Machine-learning estimates for real and hypothetical materials (not calculations):

Formula	Space group	Case	Functional	Remark	Result
AlAs–In0.1875Ga0.8125P0.25Sb0.75 heterointerface, strained to Ge (110)	-	-	ML-HSE06 with spin–orbit coupling	this method failed a lab check	electron barrier from the first layer into the second -0.11 eV
tetragonal aluminum vanadium gallium nitride (Al24VGa10N)	I4mm	-	ML-r²SCAN	-	estimated band gap 0.00 eV
K2Se2	P-62m	-	ML-r²SCAN+rVV10	without LO-TO splitting	top optical phonon 260 cm-1
orthorhombic Sn3GeO8	Immm	Al-for-Sn substitution (Al_Sn), growth conditions giving the lowest defect formation energy	ML-r²SCAN with HSE06 band edges	further charges may be stable	formation energy with Fermi level in mid gap 1.27 eV
Ti2V2N3	C2/m	neutral V vacancy, V-rich	ML-r²SCAN	-	defect formation energy 2.19 eV
melt-quenched amorphous As37Sb19S44	-	-	an ML model of a learned potential	-	density 3.84 g/cm³
crystalline HfC–a-HfSiO4 interface	-	-	ML-r²SCAN	a learned potential made the glass; this method failed a lab check	effective work function 4.71 eV
monoclinic potassium cadmium oxide (K2Cd2O3)	C2/m	-	ML-DD-r²SCANH with spin-orbit coupling	-	estimated band gap 2.85 eV
Cd(C2H6OSe)2(SeCN)2	P-1	-	ML-r²SCAN+rVV10	without LO-TO splitting	top optical phonon 3445 cm-1
trigonal SnAg3In6Mg4Ba4	P-3c1	-	ML-r²SCAN	-	plasma frequency 2.94 eV
Ca3Ru–a-ZrO2 interface	-	-	ML-r²SCAN	a learned potential made the glass; this method failed a lab check	effective work function 3.55 eV
tetragonal zirconium magnesium platinum silicide (Zr4MgPtSi2)	I4/mcm	(321) slab	ML-PBEsol	-	work function 3.78 eV
rhombohedral BeB9N	R-3m	-	ML-r²SCAN	-	bulk modulus 227 GPa
cubic mercury nickel tungsten oxide (Hg2NiWO6)	Fm-3m	(100) slab, from the bulk band edges	ML-r²SCAN+U	-	ionization energy 6.28 eV
rhombohedral Ga-W compound GaW3	R-3m	(10-14) slab	ML-r²SCAN	-	adsorption energy of H by r2SCAN -0.92 eV
orthorhombic CoOCl	Pmmn	-	ML-r²SCAN+U+rVV10	-	shear modulus 33.3 GPa
tetragonal palladium ruthenium antimonide (PdRuSb)	P4/nmm	(001) slab	an ML model of the study of adsorption in HSE06+D4 (starting from r²SCAN's structures)	-	adsorption energy of S by HSE06+D4 -0.51 eV
Sr2AlNbO6	Fm-3m	-	ML-r²SCAN	-	hole mass 1.72 m_e
melt-quenched amorphous Ge23As22S55	-	-	an ML model of a learned potential	-	density 3.01 g/cm³
SrPt2Ge	Cmcm	(001) surface	ML-r²SCAN	-	work function 3.63 eV
Ti2Cu3–ZnSe(001) interface	-	-	ML-r²SCAN with HSE06 band edges	this method failed a lab check	electron barrier 0.93 eV
monoclinic ZnBa2SbP	P2_1/m	-	ML-r²SCAN+rVV10	-	mean electron mass 0.73 m_e
Pt3Sn(111)/monolayer SnS contact	-	-	ML-r²SCAN+rVV10 with HSE06 band edges	this method failed a lab check	electron barrier 1.07 eV
rhombohedral ytterbium sodium oxide (YbNaO2)	R-3m	(01-12) slab, from the bulk band edges	ML-HSE06	-	ionization energy 5.32 eV